# Machine-learning estimates for known or invented materials (not first-principles results)

| Crystal | Space group | Theory | Reflectance (633 nm) [%] |
|---|---|---|---|
| tetragonal Pt5Nb4Mo | P4/mmm, tetragonal | ML-r2SCAN meta-GGA | 65 |